Neural-network predictions for materials that may not exist (not simulated directly)

ML-RPBE predicts that the (1 1 2) surface plane of tetragonal LaTi₂Al₂B₂Ru₇ (space group P4/mmm) has an E_ads of H₂O (RPBE) of -0.62 eV.
an ML model of the study of adsorption in HSE06+D4 (starting from r2SCAN's structures) gives the (0 1 0) surface plane of orthorhombic Ti₂MoHC₂ (space group Cmcm) a HSE06+D4 adsorption energy of hydrogen of -0.46 eV.
ML-RPBE gives the (0001) surface of La2Pt6Ag (space group P-3m1) a DFT-RPBE adsorption energy E_ads of S of -1.23 eV.
ML-r2SCAN predicts that the (101̄0) surface plane of hexagonal Ir₂GaSe (space group P6₃/mmc) has a fluorine adsorption energy calculated with the r²SCAN functional of -0.10 eV.
ML-RPBE predicts that the (1 0 0) surface plane of cubic Cr₃In (space group Pm3̄n) has a DFT-RPBE adsorption energy E_ads of O of -1.38 eV.
ML-RPBE predicts that the (100) surface of Mg2GaTe2HS2 (space group Pna21) has a DFT-RPBE adsorption energy E_ads of O of 0.77 eV.
ML-RPBE predicts that the (110) surface of Cu24Ge7Te (space group Imm2) has a DFT-RPBE adsorption energy E_ads of H of -0.15 eV.
an ML model of the study of adsorption in HSE06 (starting from r2SCAN's structures) predicts that the (0 0 1) surface plane of orthorhombic Sr₂Pt₅Cu₅ (space group Pmmm) has a HCOO adsorption energy (HSE06) of -2.70 eV.
ML-RPBE gives the (101̄4) surface plane of rhombohedral Nb₂Al₂VZn₄ (space group R3̄m) a DFT-RPBE adsorption energy E_ads of N of -1.48 eV.
an ML model of the study of adsorption in HSE06+D4 (starting from r2SCAN's structures) gives the (0001) surface plane of hexagonal InTaO₂ (space group P6̄m2) an E_ads of NH₃ (HSE06+D4) of -0.61 eV.
an ML model of the study of adsorption in HSE06+D4 (starting from r2SCAN+rVV10's structures) gives the (011̄2) surface plane of rhombohedral RaGa₂Sb₂O₇ (space group R32) a HSE06+D4 adsorption energy of sulfur of 0.44 eV.
ML-BEEF-vdW, on RPBE's structures predicts that the (110) surface of Ti4CrCo2 (space group Im-3m) has an OH adsorption energy (BEEF-vdW) of -2.04 eV.
an ML model of the study of adsorption in HSE06 (starting from r2SCAN's structures) gives the (202̄1) surface plane of hexagonal Ti₈CrB₁₈ (space group P6/mmm) an OH adsorption energy (HSE06) of -1.60 eV.
an ML model of the study of adsorption in HSE06+D4 (starting from r2SCAN's structures) predicts that the (20-21) surface of Pd6Sn2Se (space group P-62m) has a HSE06+D4 adsorption energy of carbon of 3.21 eV.
an ML model of the study of adsorption in HSE06+D4 (starting from r2SCAN's structures) gives the (101̄1) surface plane of rhombohedral Dy₆TlSi₂Ni₅B₃ (space group R3̄m) an E_ads of CO (HSE06+D4) of -2.47 eV.
ML-r2SCAN predicts that the (121) surface of Ni2Ge (space group Pnma) has a CH₃ adsorption energy (r2SCAN) of 0.52 eV.
an ML model of the study of adsorption in HSE06 (starting from r2SCAN+rVV10's structures) gives the (1 1 1) surface plane of cubic CuNi₃ (space group Pm3̄m) a CO adsorption energy (HSE06) of -1.82 eV.
ML-r2SCAN predicts that the (111) surface of Fe3B (space group Pnma) has an oxygen adsorption energy calculated with the r²SCAN functional of -1.23 eV.
an ML model of the study of adsorption in HSE06 (starting from r2SCAN's structures) gives the (1 0 2) surface plane of tetragonal YCuS₂ (space group P4/nmm) a CO adsorption energy (HSE06) of -0.51 eV.
an ML model of the study of adsorption in HSE06 (starting from r2SCAN's structures) predicts that the (0 0 1) surface plane of orthorhombic LaNiPdCu (space group Pmma) has an E_ads(Cl) from HSE06 of -2.35 eV.
an ML model of the study of adsorption in HSE06+D4 (starting from r2SCAN's structures) predicts that the (1 1 0) surface plane of tetragonal ScNbC₂ (space group P4/mmm) has a HSE06+D4 adsorption energy of hydrogen of -0.91 eV.
an ML model of the study of adsorption in HSE06+D4 (starting from r2SCAN's structures) predicts that the (2 1 0) surface plane of orthorhombic Fe₅Si₃ (space group Pnma) has a HSE06+D4 adsorption energy of oxygen of -0.73 eV.
ML-RPBE predicts that the (101̄1) surface plane of hexagonal Pt₃GaGe₂ (space group P6/mmm) has a DFT-RPBE adsorption energy E_ads of H of -0.09 eV.
ML-r2SCAN gives the (010) surface of Nd2Ni2Hg (space group Cmmm) an OH adsorption energy (r2SCAN) of -1.79 eV.
ML-r2SCAN gives the (1 1 0) surface plane of orthorhombic Pd₂₀Ge₁₁ (space group Amm2) an OOH adsorption energy (r2SCAN) of 3.42 eV.
ML-RPBE predicts that the (3 1 0) surface plane of tetragonal SrCu₂Zn₉ (space group I4₁/amd) has a DFT-RPBE adsorption energy E_ads of N of 0.36 eV.
ML-RPBE gives the (1 0 0) surface plane of monoclinic Rh₂Pt₈Sb (space group C2/m) a DFT-RPBE adsorption energy E_ads of S of -1.24 eV.
an ML model of the study of adsorption in HSE06+D4 (starting from r2SCAN's structures) predicts that the (1 0 0) surface plane of tetragonal BeCdSi₂Sb₄ (space group I4̄) has an E_ads of CO (HSE06+D4) of -0.90 eV.
ML-r2SCAN gives the (1 0 1̄) surface plane of monoclinic IrTe₃O₉ (space group C2/c) a H₂O adsorption energy (r2SCAN) of -0.97 eV.
ML-RPBE predicts that the (1 0 0) surface plane of monoclinic Pd₂In₃As (space group P2₁) has a DFT-RPBE adsorption energy E_ads of H of 0.20 eV.
ML-RPBE gives the (0 0 1) surface plane of tetragonal GdSb₂Al (space group P4/mmm) a DFT-RPBE adsorption energy E_ads of N of 0.12 eV.
ML-RPBE predicts that the (1 1 3) surface plane of monoclinic TiNb₅C₄ (space group C2/m) has an E_ads of OH (RPBE) of -1.87 eV.